Estimated by a model fitted to DFT

compound & method & work of separation [J/m²] \\
\hline
P63/mmc Pm(0001) on Fm-3m DyH2(111) & estimated r²SCAN+rVV10 & 1.95 \\